Output of a DFT surrogate (not simulated directly):

According to ML-r²SCAN+rVV10, Sc3TeSe2S2 (space group C2/m, No. 12) has an estimated VBM–CBM gap of 0.00 eV.